Rough figures, taken from calculations and perturbed at random.

For Zr interstitial migration in rhombohedral yttrium oxide fluoride (charge state +4) (remark: In r2SCAN the search met a form with two or more host atoms on other elements' sites, 3.4 eV under the path's top; The lowest form's or the saddle's largest moves, in the smaller cell and then in HSE06, add up to over 0.8 Å, so HSE06's value is less sure), the migration energy for two-dimensional diffusion in the (0 0 1) plane at the approximate r²SCAN level of theory is about 3.43 eV.
Method: approximate r²SCAN+rVV10 with HSE06 band edges; property: band offset CBM(LaRhO3) − CBM(AlInP2); structure: perovskite LaRhO3(001) on tetragonal AlInP2(100) [zincblende (110)]; value: about -0.89 eV.
The (+1/-1) charge transition level below the CBM obtained with approximate HSE for a H interstitial defect in w-aluminium nitride is about 2.82 eV.
As for a defect pair of substitutional N on the O site and substitutional F on the O site in tetragonal hafnium orthosilicate (I41/amd), the (+3/+2) charge transition level above the VBM with approximate PBE0 comes out at about 1.1 eV.
The approximate HSE06 with spin–orbit coupling band offset VBM(In0.375Ga0.625As0.5625Sb0.4375) − VBM(InAs0.8125Sb0.1875) for In0.375Ga0.625As0.5625Sb0.4375/InAs0.8125Sb0.1875 on InAs0.8125P0.1875(001) is about 0.17 eV.
Here the ideal work of separation for Pm-3m LaZn(100) on Fm-3m Pt(100) is given by approximate r²SCAN+rVV10 as 5.1 J/m².
With the approximate HSE functional, the highest transition-state energy among solute hops for vacancy-assisted diffusion of substitutional S on Se sites in zinc-blende ZnSe (charge state +2) works out to 1.4 eV.
The approximate r²SCAN functional places the binding energy of the complex ((Al_Sc-N_O) (q = +3) from Al_Sc (q = 0) + N_O (q = +3), positive means attraction) for a defect pair of substitutional N on the O site and substitutional Al on the Sc site in cubic scandium(III) oxide (Ia-3) (remark: the host may rearrange around Al_Sc–N_O(+3)) at about 0.9 eV.
The approximate HSE data give the ΔEm ([0 0 1] direction) for Ag migration by the interstitial mechanism in GeO2 (P42/mnm, rutile, charge +1) as about 0.38 eV.
Our approximate HSE estimate of the ΔEm ([0 0 1] direction) for Co migration by the interstitial mechanism in Si2N2O (Cmc21, orthorhombic, charge 0, unpaired electrons: 1) is 0.06 eV.
In the approximate r²SCAN (VASP, relaxed) description of the B-doped a-Ti0.33Si0.67/Si contact (sample 4, dopant on Si site 1 in plane 3, with 4 Si neighbors), the shift in the Schottky barrier for electrons is 0.7 eV.
Our approximate HSE estimate of the binding energy of the complex (EF at the VBM, positive means attraction) for Be on Ga's site next to Li on Ga's site in wurtzite GaN (P63mc) (remark: the host may rearrange around Be_Ga–Li_Ga(+1)) is 1.48 eV.
Approximate HSE binding energy of the complex (neutral pair from neutral constituents, positive means attraction) for a defect pair of a H interstitial defect and substitutional Y on the Hf site in hafnon (hafnium orthosilicate): about 6.2 eV.
